All values below are estimates from a machine-learned model of what the named method would give, not calculations or measurements. Some random noise has been added.

The ML-HSE06 prediction for the total neutral-cluster binding energy of a vacancy whose nearest neighbours include two Be and one N in silicon is about 5.2 eV.
The ML-HSE06 number for the pair stabilization energy (energy saved by combining two neutral defects into a neutral complex) of SiGe, ordered as zinc blende (the real alloy is random) with the S-on-Ge substitution sitting right next to substitutional Ba on the Si site is about 3.33 eV.
Method: ML-HSE06; property: binding energy; structure: P substituting for Si adjacent to Pt occupying one Si site in 3C-SiC (remark: all defects neutral); value: 2.3 eV.
Method: ML-r2SCAN; property: energy of segregation (dopant at the optimal interface site minus dopant in the semiconductor); structure: a single C interstitial at the interface between Hf3Si2 and Si(111) (remark: an idealized interface); value: about -3.0 eV.
ML-HSE06 pair binding energy for one vanadium atom in an interstitial position paired with S on the O sublattice at nearest-neighbour distance in polar orthorhombic HfO2 (remark: all defects neutral): about 0.20 eV.
For one Sn atom in place of a host Ge atom at the Hf5Si3/Ge(111) interface (remark: an idealized interface), the ML-r2SCAN segregation energy is -0.88 eV.
The defect-pair binding energy for Pd at an interstitial site and an interstitial O atom in adjacent positions in the Si lattice (remark: all defects neutral), according to ML-HSE06, is 0.56 eV.
With the ML-r2SCAN functional, the solute segregation energy (energy with the dopant at its preferred interface site less that with it in the semiconductor) for one Mn atom in an interstitial position at the plane of contact between Ti2AlN and Si(001) (remark: an idealized interface) works out to about -3.1 eV.
With exchange and correlation described by ML-r2SCAN, the relaxed work of separation (cost per unit area of detaching the film, with the impurity on the more favourable face) for Ru(0001)/rock salt-type NbC(001) with S at 0.18 monolayer coverage between film and substrate (remark: not checked against measurements) is 1.12 J/m².
The binding energy for SiGe, ordered as zinc blende (the real alloy is random) with substitutional Sb on the Ge site sitting right next to substitutional Zr on the Ge site (remark: all defects neutral), according to ML-HSE06, is 1.0 eV.
ML-r2SCAN segregation energy for Co at an interstitial site at the interface that Si(110) forms with NbIr (remark: an idealized interface): -2.27 eV.
The ML-r2SCAN number for the dopant segregation energy of interstitial Zn placed at the amorphous Tb2O3-on-Si(001) interface (remark: an idealized interface; a learned potential made the glass) is -2.8 eV.
Here the film-substrate work of separation (including relaxation, with the impurity remaining on the surface where it is more stable) for an overlayer of Ag(001) on WO2(111) (tugarinovite structure) with a sheet density of 4.6e14 B atoms per cm² at the buried interface (remark: not checked against measurements) is given by ML-r2SCAN as about 1.43 J/m².
